| Crystal | Symmetry | System | Theory | Remark | Result |
|---|---|---|---|---|---|
| Ga₇GeIrO₈ | F4̄3m, no. 216 | evaluated at temperature T = 300 K | ML-r2SCAN | - | lattice thermal conductivity κ_pure of isotopically pure material 12.1 W/(m K) |
| Au₁₀Ga₂Sr | Fmmm, no. 69 | - | ML-r2SCAN | - | formation energy from the elements -0.26 eV atom⁻¹ |
| Hf2SiN4 | Pmma | (116) surface | ML-RPBE | - | CO adsorption energy (RPBE) -1.00 eV |
| crystalline NbAlN₂ gate on amorphous ZrO₂, with 4.5 interfacial O atoms per nm² | - | - | ML-r2SCAN | a learned potential made the glass | ideal work of separation with unrelaxed surfaces 5.33 J m⁻² |
| rhombohedral BaTiO₃(112̄0)/CuInTe₂(110) heterostructure | - | - | ML-r2SCAN+rVV10 with HSE06 band edges | - | valence-band offset (BaTiO₃ minus CuInTe₂) -3.09 eV |
| InAlP (12.5% In)/Al₀.₃₇₅Ga₀.₆₂₅As₀.₅₆₂₅P₀.₄₃₇₅ heterostructure, pseudomorphic on GaAs(001) | - | - | ML-HSE06+SOC | this method failed a lab check | valence-band offset (In₀.₁₂₅Al₀.₈₇₅P minus Al₀.₃₇₅Ga₀.₆₂₅As₀.₅₆₂₅P₀.₄₃₇₅) -0.52 eV |
| PCrSe3 | Pnma | at 300 K | ML-r2SCAN | - | lattice thermal conductivity κ_pure of isotopically pure material 4.1 W/(m K) |
| P(010)/InP(110) | - | - | ML-r2SCAN+rVV10 | this method failed a lab check | ideal work of separation 0.29 J m⁻² |
| monolayer MoSe2 on ZrTe2 | - | - | ML-r2SCAN+rVV10 with HSE06 band edges | this method failed a lab check | n-type barrier height 1.16 eV |
| MgIr2O4 | I41/amd | (001) surface | ML-r2SCAN+U+rVV10 | - | ionization potential (IP) 4.59 eV |
| BrOTl | Pmmn, no. 59 | - | ML-r2SCAN+rVV10 | - | estimated Eg 0.96 eV |
| C₂CaMgO₆ | R3̄, no. 148 | chlorine at the oxygen position | ML-r2SCAN with HSE06 band edges | further charges may be stable | (+1/0) thermodynamic transition level above the valence band edge 4.34 eV |
| ordered Na₀.₅Rb₀.₅Ca₂SbO | P2/m, no. 10 | (001) slab | ML-r2SCAN+rVV10 | - | ionization potential (IP) 1.71 eV |
| Ca₅Cl₆CrO₅ | P6₃mc, no. 186 | - | ML-r2SCAN | - | me* 14.2 m_0 |
| Ti14Al2CoSb8 | Cmcm | (131) surface | ML-r2SCAN+rVV10 | - | surface formation energy 1.60 J m⁻² |
| Co₂CuGe₂ | Pnma, no. 62 | - | ML-r2SCAN | - | elastic shear modulus 74 GPa |
| La2Ag2O2TeS | P4mm | O vacancy | ML-DD-RSH-CAM | further charges may be stable | (+1/0) thermodynamic transition level above the valence band edge 1.95 eV |
| ordered TiPdSn₀.₅Si₀.₅ | Pm, no. 6 | boron at the silicon position | ML-HSE06 | further charges may be stable | (+1/0) thermodynamic transition level above the valence band edge 0.09 eV |
| amorphous Ta64Sr21Co15 oxynitride with 12% N | - | - | ML-r2SCAN with HSE06's shift | a learned potential made the glass; this method failed a lab check | estimated E_Tauc 4.02 eV |
| CsCuLa₂Se₄ | Cmcm, no. 63 | - | ML-HSE06 | - | estimated Eg 1.80 eV |
| Pt(111) on V-terminated V₂AlC(0001) | - | - | ML-r2SCAN+rVV10 | this method failed a lab check | ideal work of separation 6.10 J m⁻² |
| Os(0001)–1L-phosphorene interface | - | - | ML-r2SCAN+rVV10 with HSE06 band edges | this method failed a lab check | n-type barrier height 0.45 eV |
| CaLiP | P6̄2m, no. 189 | promethium at the lithium position | ML-r2SCAN with HSE06 band edges | further charges may be stable; 4f levels left out | (+1/0) thermodynamic transition level above the valence band edge 1.41 eV |
| V2MoMn | P4/mmm | - | ML-r2SCAN | - | plasma energy 4.72 eV |
| MnZnGa2 | Cm | - | ML-r2SCAN | - | plasma energy 4.03 eV |
| Sc₃Si₅ on top of O-terminated diamond(110) | - | - | ML-r2SCAN with HSE06 band edges | this method failed a lab check | n-type barrier height 2.98 eV |
| bilayer GaTe | - | - | ML-r2SCAN+rVV10 | this method failed a lab check | W_sep 0.232 J m⁻² |
| amorphous 63Al₂O₃-37Ga₂O₃ (mol%) | - | - | ML-r2SCAN | a learned potential made the glass | ΔE_form -2.79 eV atom⁻¹ |
| KNbO₃/Y₀.₅Bi₀.₅Sc₀.₂₅In₀.₇₅O₃ heterostructure, pseudomorphic on SrTiO₃(001) | - | - | an ML model of a dielectric-dependent hybrid+SOC | this method failed a lab check | conduction-band offset (Y₀.₅Bi₀.₅Sc₀.₂₅In₀.₇₅O₃ minus KNbO₃) 2.22 eV |
| Ca₃H₂Pb | P2₁/c, no. 14 | - | ML-r2SCAN | - | me* 0.34 m_0 |
| CuFe₁₄Ti | Cmmm, no. 65 | neutral iron-site vacancy, at the Fe-rich extreme | ML-r2SCAN | - | ΔEf 1.71 eV |
| Mg₄SnZn₃ | P4/mmm, no. 123 | - | ML-r2SCAN | - | plasma energy 8.47 eV |